The numbers that follow are not calculations or measurements: all are machine-learned estimates of what the specified method would give. Some random noise has been added.

The table lists the ML-predicted HSE06 stepwise interstitial binding energy for a single As4V defect in germanium with interstitial Hf attached (remark: all defects neutral) as about 1.61 eV.
For a system consisting of substitutional Ga at the TaNi2 (relaxed from COD 1522278)/Si(111) interface (remark: an idealized interface), the ML-predicted r2SCAN bulk-to-interface transfer energy (dopant energy at the best interface site minus that in the semiconductor) is about -1.1 eV.
According to ML-predicted HSE06, the pair binding energy (energy of the isolated neutral defects minus that of the neutral pair) for a defect pair in In0.5Ga0.5As, with In and Ga in alternate (001) planes (the real alloy is mostly random) with a single As vacancy next to the Au_i defect equals 2.3 eV.
Note on the P-on-Si substitution located at the SiGe(001)/ErSi (CrB type) boundary (remark: an idealized interface): segregation energy (best interface site versus semiconductor bulk, negative values favour pile-up) with ML-predicted r2SCAN is about -2.3 eV.
Question: For interstitial Co trapped by the vacancy-centred GaV cluster in Ge (Fd-3m), what is the attachment energy (one extra neutral interstitial joining a neutral cluster, positive if bound) in ML-predicted HSE06? Answer: 3.3 eV.
The table lists the ML-predicted r2SCAN+rVV10 relaxed separation work for Cu(111) on paratellurite-type TeO2(101) with Mn at 10.4 atoms per nm² trapped beneath the film (remark: this method failed a lab check: a work of adhesion's change between two substrates) as 1.73 J/m².
As for a defect pair in Si with an extra Ti atom between lattice sites next to interstitial Li (remark: all defects neutral), the pair binding energy with ML-predicted HSE06 comes out at about 0.7 eV.
ML-predicted r2SCAN puts the segregation energy per dopant atom for the Co_i defect at the SiGe(001) face beneath a layer of La5Si3 (relaxed from COD 1531377) (remark: an idealized interface) at -2.60 eV.
Checked the ML-predicted HSE06 association energy (energy released on pairing, with all species neutral) for the nearest-neighbour pair of an empty Si lattice site and Cr at a site normally held by Si in ZrSiO4 and got 2.67 eV.
